## orthorhombic HgGa₂S₄ (mercury thiogallate) (space group Fddd), (211) surface
ML-r2SCAN meta-GGA results
surface energy: 0.4 J/m2

## La6IrPd6Ru3Pt2 (space group P-42m), (103) surface
ML-r2SCAN+rVV10 results
surface energy: 1.5 J/m2

## orthorhombic Li₂FeHfO₄ (space group Pmn2₁), (010) surface
ML-r2SCAN+U results
surface energy: 0.6 J/m2

## NbPt (space group Pnma), (101) surface
ML-r2SCAN meta-GGA results
surface energy: 2.3 J/m2

## hexagonal Sr₃FeN₃ (space group P6₃/m), (10-11) surface
ML-r2SCAN meta-GGA results
surface energy: 0.8 J/m2

## scheelite ErAsO₄, (001) surface
ML-r2SCAN meta-GGA results
surface energy: 1.0 J/m2

## CsAgCdS2 (space group Cccm), (010) surface
ML-r2SCAN+rVV10 results
surface energy: 0.3 J/m2

## orthorhombic Sc₆Bi₃RuRhO₈ (space group Pmn2₁), (010) surface
ML-r2SCAN meta-GGA results
surface energy: 0.9 J/m2